crystal & functional & valence band offset (film relative to the substrate) [eV] \\
\hline
Si2N2O(110) (Cmc2_1) on top of ZnTe(110) (F-43m) & ML-r²SCAN+rVV10 with HSE06 band edges & -1.77 \\